Q: What does ML-HSE06 + SOC give for a Ge₀.₆₈₇₅Si₀.₃₁₂₅/Ge₀.₇₅Si₀.₂₅ heterostructure, (001) orientation, at the in-plane lattice constant of Si (remark: this method failed a lab check)?
A: The conduction-band edge of Si₀.₂₅Ge₀.₇₅ above that of Si₀.₃₁₂₅Ge₀.₆₈₇₅ is 0.03 eV.